{"compound": "BAs", "space_group": "P63mc", "system": "(10-16) surface, from the bulk band edges", "method": "ML-r2SCAN", "ionization energy [eV]": 4.70}
{"compound": "amorphous Hf64Mo36 oxynitride with 17% N", "method": "ML-r2SCAN with HSE06's shift", "remark": "a learned potential made the glass; this method failed a lab check", "predicted Tauc-plot optical bandgap [eV]": 3.44}
{"compound": "BaCaO2", "space_group": "P4/mmm", "system": "O hopping between interstitial positions, path: the easiest", "method": "ML-r2SCAN on a learned potential's paths", "E_m [eV]": 0.76}
{"compound": "Fm-3m Ni(111)/C2/m CoSi(110) interface", "method": "ML-r2SCAN+rVV10", "remark": "this method failed a lab check", "ideal work of separation [J/m²]": 4.22}
{"compound": "Si(110) contacted by NbPtSi", "method": "ML-r2SCAN", "interfacial energy [J/m²]": 1.01}
{"compound": "Fm-3m LaSe(100) on Pm-3m KZnF3(110), fit 2", "method": "ML-r2SCAN+rVV10", "remark": "this method failed a lab check", "ideal work of separation [J/m²]": 1.03}
{"compound": "Li2Ba2Cu15", "space_group": "R-3m", "method": "ML-r2SCAN, from the Fermi surface", "average Drude plasma frequency [eV]": 4.01}
{"compound": "CsRb2Ca3As3", "space_group": "P4/nmm", "method": "ML-r2SCAN", "mean κ_lat at 300 K with no phonon–isotope scattering (r2SCAN phonon BTE) [W/(m·K)]": 1.16}
{"compound": "AlP/AlxGa1−xP (x = 0.625) interface, pseudomorphic on GaP(110)", "method": "ML-HSE06 + spin-orbit coupling", "remark": "this method failed a lab check", "CBO (Al0.625Ga0.375P − AlP) [eV]": 0.23}
{"compound": "Pd2SbBi", "space_group": "P4/mmm", "method": "ML-HSE06", "predicted electronic band gap [eV]": 0.00}
{"compound": "Sr3CaCo2O6", "space_group": "Cm", "method": "ML-r2SCAN", "remark": "without LO-TO splitting", "highest-frequency Γ mode without LO–TO splitting [1/cm]": 584}
{"compound": "β-Al0.5In0.25Ga1.25O3/β-AlIn0.5Ga0.5O3 on β-Al1.25In0.25Ga0.5O3(010)", "method": "an ML model of a dielectric-dependent hybrid + spin-orbit coupling", "remark": "this method failed a lab check", "CBO (β-AlIn0.5Ga0.5O3 − β-Al0.5In0.25Ga1.25O3) [eV]": -0.22}
{"compound": "Be2S3O8", "space_group": "C2/c", "method": "ML-r2SCAN", "remark": "without LO-TO splitting", "highest-frequency Γ mode without LO–TO splitting [1/cm]": 1219}
{"compound": "CoAg2Ir8", "space_group": "C2/m", "method": "ML-r2SCAN", "plasma frequency [eV]": 3.32}
{"compound": "ZnGa2S4", "space_group": "I-4", "system": "Mg on Ga's site", "method": "an ML model of the study of a defect (r2SCAN+rVV10, against HSE06's band edges, with one trapped carrier's self-interaction removed)", "remark": "further charges may be stable", "defect formation energy at mid-gap under the most favorable growth conditions [eV]": 0.45}
{"compound": "Bi3AsS6", "space_group": "P-1", "method": "ML-HSE06+D3", "predicted electronic band gap [eV]": 1.73}